Surrogate-model predictions

Within surrogate HSE06, La on Si's site next to a vacancy of Si in 4H-SiC [P63mc] is found to have a binding energy for La_Si[-] + V_Si[0] → (La_Si–V_Si)[-] (isolated defects minus complex) of 1.8 eV.

The yttrium-germanium pair (Y_Ga–Ge_Ga) in gallium(III) nitride was studied in surrogate HSE06, where its binding energy for neutral defects (isolated defects minus complex) equals 0.06 eV.

Within ML-HSE06, the potassium-calcium pair (K_i–Ca_Hf) in monoclinic hafnium dioxide [P21/c] is found to have a binding energy for Ca_Hf[2-] + K_i[+] → (Ca_Hf–K_i)[-] (isolated defects minus complex) of 0.82 eV.

The lithium-vacancy pair (Li_i–V_N) in β-silicon nitride [P63/m] was studied in estimated HSE06, where its binding energy for n-type limit, EF = Ec (isolated defects minus complex) equals 1.71 eV.